Bi2 Se2 Te1 [R3̄m, #166], Sn_Bi center | ML-DD-RSH-CAM (remark: further charges may be stable) | transition level above valence band (0/-1): 0.36 eV
GaSb/GaSb₀.₈₁₂₅As₀.₁₈₇₅, coherently strained to (110)-oriented AlAs₀.₃₇₅Sb₀.₆₂₅ | ML-HSE06+SOC (remark: this method failed a lab check) | hole barrier from the first layer into the second: 0.17 eV
Ag2 La1 O4 [I4₁/a, #88], (211) surface | ML-DFT-r2SCAN | ionization potential: 5.00 eV
Al1 Ga4 Nb1 Si1 Zn1 [R3, #146] | ML-DFT-r2SCAN | mean linear thermal expansion at 300 K: 14.8 ppm/K